{"compound": "amorphous Bi35Zn33Si32 oxide", "method": "ML-r²SCAN+rVV10", "remark": "a learned potential made the glass", "density ρ [g/cm³]": 6.0}
{"compound": "glassy Sb0.43As0.34Se0.23", "method": "ML-r²SCAN+rVV10", "remark": "a learned potential made the glass", "density ρ [g/cm³]": 5.5}
{"compound": "glassy Te0.6Ge0.22Se0.18", "method": "ML-r²SCAN+rVV10", "remark": "a learned potential made the glass", "density ρ [g/cm³]": 5.2}
{"compound": "glassy Te0.86Zr0.14", "method": "ML-r²SCAN+rVV10", "remark": "a learned potential made the glass", "density ρ [g/cm³]": 5.6}
{"compound": "glassy silicon boron calcium oxynitride (Si0.78B0.13Ca0.09O1.684N0.107)", "method": "ML-r²SCAN+rVV10", "remark": "a learned potential made the glass", "density ρ [g/cm³]": 2.3}
{"compound": "glassy S0.41Se0.34Ge0.25", "method": "ML-r²SCAN+rVV10", "remark": "a learned potential made the glass", "density ρ [g/cm³]": 3.3}
{"compound": "amorphous Ni73B8Ti10Cr9", "method": "ML-r²SCAN", "remark": "a learned potential made the glass", "density ρ [g/cm³]": 8.0}
{"compound": "glassy Te0.42Sb0.34Ge0.13Se0.11", "method": "ML-r²SCAN+rVV10", "remark": "a learned potential made the glass", "density ρ [g/cm³]": 5.7}
{"compound": "glassy zirconium hafnium oxynitride (Zr0.61Hf0.39O1.021N0.653)", "method": "ML-r²SCAN+rVV10", "remark": "a learned potential made the glass", "density ρ [g/cm³]": 7.3}
{"compound": "glassy Te0.48S0.27Y0.25", "method": "ML-r²SCAN+rVV10", "remark": "a learned potential made the glass", "density ρ [g/cm³]": 5.1}
{"compound": "glassy hafnium scandium barium silicon oxynitride (Hf0.53Sc0.21Ba0.17Si0.09O0.69N0.69)", "method": "ML-r²SCAN+rVV10", "remark": "a learned potential made the glass", "density ρ [g/cm³]": 7.2}
{"compound": "glassy Ti0.33Zr0.28Ta0.26Zn0.13O2", "method": "ML-r²SCAN+rVV10", "remark": "a learned potential made the glass", "density ρ [g/cm³]": 5.8}